Surrogate-model predictions

At the ML-estimated hybrid DFT (HSE06) level, a pair made of Ca at the Zr position and Mg at the Zr position in monoclinic O2Zr [P21/c] (remark: shallow levels aren't counted) shows a (2-/4-) transition level above the valence band of 2.05 eV.
At the ML-hybrid DFT (HSE06) level, a pair made of Mo at the Al position and Ni at the Al position in α-Al2O3 [R-3c] shows an association energy for neutral pair from neutral constituents (positive if bound) of 3 eV.
At the surrogate hybrid DFT (HSE06) level, Fe on Hf's site next to interstitial C in HfZrO4 [Pc] (an ordered alloy) (remark: shallow levels aren't counted) shows a (2-/4-) transition level above the valence band of 4.19 eV.
According to ML-hybrid DFT (HSE06), a pair made of As at the C position and S at the C position in 4H-CSi [P63mc] (remark: shallow levels aren't counted) has a (3+/2+) triple donor level above the valence band of 2.15 eV.
According to ML-hybrid DFT (HSE06), diffusion of the Se_O-V_O complex in monoclinic HfO2 [P21/c] (2+ charge state) has a migration barrier of 2.75 eV.
At the ML-estimated hybrid DFT (HSE06) level, a pair made of a substitutional Al atom and a substitutional Zn atom in Ge-I shows an association energy for (Al_Ge–Zn_Ge)[3-] formed from Al_Ge[1-] + Zn_Ge[2-] (positive if bound) of -0.93 eV.
According to ML-predicted hybrid DFT (HSE06), Be on Ti's site next to Zr on Ti's site in anatase TiO2 [I41/amd] has an association energy for neutral pair from neutral constituents (positive if bound) of 0.18 eV.
At the surrogate hybrid DFT (HSE06) level, a pair made of I at the N position and Nb at the Al position in 2H-AlN (remark: shallow levels aren't counted) shows a (1+/0) donor level above the valence band of 4.18 eV.